Machine-learning estimates, not calculations

At the estimated r2SCAN+rVV10 level, P6422 TaSi2(0001) on I4/mcm CsN3(110) (remark: this method failed a lab check: work of separation) shows a work of separation W_sep of 0.19 J m-2.

According to estimated r2SCAN+rVV10, Fd-3m LaNi2(111) on Fm-3m Ir(111) has a work of separation W_sep of 3.74 J m-2.

At the estimated r2SCAN+rVV10 level, CaMoO₄(001) (scheelite type) covered by Co(0001) (remark: this method failed a lab check: a work of adhesion's change between two substrates) shows a work of separation W_sep of 1.09 J m-2.

According to estimated r2SCAN+rVV10, CdBr₂(0001) [4H polytype] on Pr₂O₂Te(101) has a work of separation W_sep of 0.3 J m-2.

At the estimated r2SCAN+rVV10 level, CuAu(101) on BeO(11−20) (wurtzite structure) (remark: this method failed a lab check: a work of adhesion's change between two substrates) shows a work of separation W_sep of 0.65 J m-2.

According to estimated r2SCAN+rVV10, Pt₂Si(101) on Ir(111) has a work of separation W_sep of 3.41 J m-2.

At the estimated r2SCAN+rVV10 level, Ti₅Si₄(100) on Ta₃B₂(100) shows a work of separation W_sep of 4.89 J m-2.

At the estimated r2SCAN+rVV10 level, P212121 ZnO2H2(001) on Pna21 CdP2(010) shows a work of separation W_sep of 0.62 J m-2.

According to estimated r2SCAN+rVV10, Tl(101̄1) on Ge₄As₂Te₇(0001) (remark: this method failed a lab check: work of separation) has a work of separation W_sep of 0.53 J m-2.

According to estimated r2SCAN+rVV10, W-terminated W₂B(001) (CuAl2 type) covered by TiN(001) (remark: this method has passed no lab check, and failed one on pairs that react) has a work of separation W_sep of 3.25 J m-2.

At the estimated r2SCAN+rVV10 level, Ga₂AsP(001) [zincblende (100)] on KMgH₃(100) shows a work of separation W_sep of 0.92 J m-2.

At the estimated r2SCAN+rVV10 level, TmTl(111) on Bi₂GeTe₄(0001) (remark: this method failed a lab check: work of separation) shows a work of separation W_sep of 1.82 J m-2.

At the estimated r2SCAN+rVV10 level, A15 W(100) on W₅Si₃(100) shows a work of separation W_sep of 4.34 J m-2.

At the estimated r2SCAN+rVV10 level, LaRu₂(100) on CdCN₂(011̄2) (remark: this method failed a lab check: work of separation) shows a work of separation W_sep of 1.64 J m-2.

At the estimated r2SCAN+rVV10 level, FeP₂(101) on Ba₂PdF₆(100) shows a work of separation W_sep of 0.97 J m-2.

According to estimated r2SCAN+rVV10, Zr(0001) on LaGa₂(0001) has a work of separation W_sep of 3.31 J m-2.

At the estimated r2SCAN+rVV10 level, Cu₁₅Si₄(100) on BaTe(100) (remark: this method failed a lab check: work of separation) shows a work of separation W_sep of 1.04 J m-2.

According to estimated r2SCAN+rVV10, Pd₃Sn(100) on CuBr(100) (remark: this method failed a lab check: work of separation) has a work of separation W_sep of 1.34 J m-2.

At the estimated r2SCAN+rVV10 level, LiAlO₂(100) (γ-LiAlO2 type) covered by Pd(001) (remark: this method failed a lab check: a work of adhesion's change between two substrates) shows a work of separation W_sep of 0.81 J m-2.

According to estimated r2SCAN+rVV10, CoPt(001) on Ti₆O(0001) has a work of separation W_sep of 6 J m-2.

At the estimated r2SCAN+rVV10 level, cubic TaN(100) on FePd(001) shows a work of separation W_sep of 3.55 J m-2.

According to estimated r2SCAN+rVV10, P63/mcm Hf5Al3N(10-11) on P63/mmc Zr2InN(10-10) has a work of separation W_sep of 1.9 J m-2.

At the estimated r2SCAN+rVV10 level, Fm-3m TbTe(100) on I-43m Ca4Al6O13(100) (remark: this method failed a lab check: work of separation) shows a work of separation W_sep of 0.9 J m-2.

According to estimated r2SCAN+rVV10, Pm-3m TbHg(111) on Fm-3m Ca(111) has a work of separation W_sep of 1.57 J m-2.

According to estimated r2SCAN+rVV10, CuPd(110) on KTaO3(110) (cubic perovskite structure) (remark: this method failed a lab check: a work of adhesion's change between two substrates) has a work of separation W_sep of 0.9 J m-2.

At the estimated r2SCAN+rVV10 level, ThCl₄(001) on CuGaO₂(011̄2) shows a work of separation W_sep of 0.64 J m-2.

According to estimated r2SCAN+rVV10, TbN(100) on ZnSnSb₂(110) has a work of separation W_sep of 0.77 J m-2.

According to estimated r2SCAN+rVV10, TiGa₃(001) on Ir₂P(100) has a work of separation W_sep of 6.3 J m-2.

According to estimated r2SCAN+rVV10, LaZn₅(0001) on Pt₃Ge(101) has a work of separation W_sep of 3.6 J m-2.

At the estimated r2SCAN+rVV10 level, MoP(101̄1) on Ho(101̄1) shows a work of separation W_sep of 3.46 J m-2.

According to estimated r2SCAN+rVV10, NdHg(111) on PdCu₃(111) has a work of separation W_sep of 2.53 J m-2.

According to estimated r2SCAN+rVV10, P4/mmm CoPt(001) on P63/mmc V2AlC(10-10) has a work of separation W_sep of 3.22 J m-2.